* C5H8IN3 [P21/c], (10-1) surface, from the bulk band edges: ML-r²SCAN+rVV10 VBM depth below vacuum 5.70 eV
* ZnS (zinc(II) sulfide) [P6$_4$22, hexagonal], (10$\bar{1}$2) surface plane, from the bulk band edges: ML-DFT-HSE06 VBM depth below vacuum 6.77 eV
* Cu2Ce8PbO20 (101) surface [#88], from the bulk band edges: ML-DFT-r2SCAN VBM depth below vacuum 6.01 eV
* (101) La$_2$CuScS$_5$ surface [Pnma, orthorhombic], from the bulk band edges: ML-r²SCAN+rVV10 VBM depth below vacuum 5.40 eV
* (0001) Ac$_6$IrO$_{12}$ surface [R$\bar{3}$, rhombohedral], from the bulk band edges: ML-DFT-HSE06 VBM depth below vacuum 5.89 eV
* K4Mg2SnSi6O18·2H2O [C2/c], (001) surface, from the bulk band edges: ML-DFT-HSE06 VBM depth below vacuum 7.42 eV
* (010) SrAcAl$_3$O$_7$ surface [Cmm2, orthorhombic], from the bulk band edges: ML-DFT-r2SCAN VBM depth below vacuum 5.78 eV
* (103) La$_2$ScN$_3$ surface [Immm, orthorhombic], from the bulk band edges: ML-DFT-HSE06 VBM depth below vacuum 3.21 eV
* KNb$_3$O$_8$ (potassium triniobate) [P2$_1$/c, monoclinic], (10$\bar{1}$) surface plane, from the bulk band edges: ML-DFT-HSE06 VBM depth below vacuum 8.17 eV
* (3$\bar{1}$$\bar{2}$1) CaCdGe$_2$As$_2$N$_2$ surface [R3, rhombohedral], from the bulk band edges: ML-DFT-HSE06 VBM depth below vacuum 4.85 eV
* (0001) Na$_2$YScTe$_4$ surface [P$\bar{3}$m1, trigonal], from the bulk band edges: ML-r²SCAN+rVV10 VBM depth below vacuum 2.66 eV
* (151) MgInGaS$_4$ surface [Cmcm, orthorhombic], from the bulk band edges: ML-DFT-r2SCAN VBM depth below vacuum 6.61 eV